Estimated by a model fitted to DFT

estimated r2SCAN+rVV10 gives cubic CsPbCl3(110) covered by Pu2C3-type Y2C3(100) (remark: this method failed a lab check: work of separation) a work of separation per unit area of 1.09 J/m2. estimated r2SCAN+rVV10 predicts that α-BiNbO4(110) covered by tetragonal Mo5Si3(110) (remark: this method failed a lab check: work of separation) has a work of separation per unit area of 2.44 J/m2. estimated r2SCAN+rVV10 predicts that trigonal CuScS2(11-20) covered by orthorhombic Ba3P4(110) has a work of separation per unit area of 1.15 J/m2. estimated r2SCAN+rVV10 gives rhombohedral KBrO3(11-20) covered by fcc Rh(111) (remark: this method failed a lab check: work of separation) a work of separation per unit area of 0.79 J/m2. estimated r2SCAN+rVV10 gives monoclinic Ni3Sn4(001) covered by trigonal HfTe2(0001) a work of separation per unit area of 0.6 J/m2. estimated r2SCAN+rVV10 gives monoclinic Ga2O3(100) covered by orthorhombic TiGe2(111) (remark: this method failed a lab check: work of separation) a work of separation per unit area of 0.43 J/m2. estimated r2SCAN+rVV10 gives MAX-phase Zr2InN(10-10) covered by fluorite-type NiSi2(111) a work of separation per unit area of 1.9 J/m2. estimated r2SCAN+rVV10 predicts that cubic ScPt3(100) covered by CsCl-type YbIn(110) has a work of separation per unit area of 3.66 J/m2. estimated r2SCAN+rVV10 gives hexagonal Al5C3N(0001) covered by rhombohedral Bi2Te3(0001) a work of separation per unit area of 0.37 J/m2. estimated r2SCAN+rVV10 predicts that cubic Rb2TeCl6(111) covered by rhombohedral RbLaO2(0001) has a work of separation per unit area of 0.34 J/m2. estimated r2SCAN+rVV10 gives tetragonal Cr5B3(001) covered by cubic Ca(100) a work of separation per unit area of 2.85 J/m2. estimated r2SCAN+rVV10 gives hexagonal InN(10-10) covered by tetragonal TiSb2(101) (remark: this method failed a lab check: work of separation) a work of separation per unit area of 1.79 J/m2.